Surrogate-model predictions

surrogate HSE06 predicts that the nearest-neighbour configuration of a single Cd atom replacing Hf and N on the O sublattice in monoclinic HfO2 has a binding energy for Cd_Hf(0) + N_O(+4) → Cd_Hf–N_O(+4) of 2.27 eV.